Surrogate-model predictions

sinoite (Si2N2O), gallium in place of one nitrogen atom beside beryllium substituting for silicon / estimated HSE06 / binding energy at E_F = the valence band's top: 5.38 eV
hexagonal La2O3, carbon atom occupying an oxygen site paired with phosphorus on the oxygen site / ML-HSE06 / association energy for C_O(+6) + P_O(+1) → C_O–P_O(+7): 0.8 eV
o-HfO2 (Pca21), nearest-neighbor pair of Y in place of one Hf atom and P at a Hf site / estimated HSE06 / energy lowering upon pairing, P_Hf(-3) + Y_Hf(-1) → P_Hf–Y_Hf(-4): -0.12 eV
alpha-Al2O3 (R-3c), substitutional Ga on the Al site next to the S-on-O substitution / surrogate HSE06 / Fermi-level-dependent binding energy at the valence band's top: 0.3 eV